ML-r2SCAN with HSE06's shift predicts that melt-quenched amorphous germanium-arsenic-tellurium (21 at.% Ge, 13 at.% As and 66 at.% Te) (remark: a learned potential made the glass; this method failed a lab check) has a predicted Tauc optical gap of 0.62 eV.
ML-HSE06 gives the (10-14) surface of GaAlAs2 (R3m) (from the bulk band edges) a valence band maximum below the vacuum level of 5.47 eV.
ML-r²SCAN predicts that BiPrNa3Fr3Te6 (R3c, #161) has a r2SCAN-calculated ε_inf of 5.95.
ML-r2SCAN+rVV10 predicts that melt-quenched amorphous La17.7Hf15.2Al4.1O63 (remark: a learned potential made the glass) has a ΔE_form of -3.71 eV per atom.
ML-r²SCAN gives K in Rh at 450 K a Gibbs free energy of grain boundary segregation of -1.76 eV.
ML-r²SCAN gives bismuth aluminum chloride (BiAlCl6) (R3, #146) an effective mass of electrons of 2.38 m0.
ML-r²SCAN predicts that Ir3Cu3Ga3Zn3Mg4 (Cm, #8) has a plasma energy of 4.78 eV.
ML-r2SCAN with HSE06 band edges gives β-Ga2O3(001) covered by Hf5Ga3 (remark: this method failed a lab check) an n-type barrier height of -0.07 eV.
ML-r2SCAN+rVV10 with HSE06 band edges gives antisite Sb on the Lu sublattice in Lu2BiSbS6 (P2_1) (optimal growth conditions for forming the defect) (remark: further charges may be stable) a ΔH_f (E_F = E_VBM + E_g/2) of 0.14 eV.
ML-r²SCAN predicts that melt-quenched amorphous Si21.3Al12.8Ti1.4O64.5 (remark: a learned potential made the glass) has an energy of formation per atom of -2.97 eV per atom.
ML-r²SCAN gives a largely disordered cadmium electrode on zirconia, with 7 O/nm² at the interface (remark: a learned potential made the glass; this method failed a lab check) an effective work function (EWF) of 4.95 eV.
ML-r2SCAN+rVV10 with HSE06 band edges gives the tetragonal NbPd3(001)/hexagonal silicon nitride (10-10) interface (remark: this method failed a lab check) an n-type barrier height of 3.43 eV.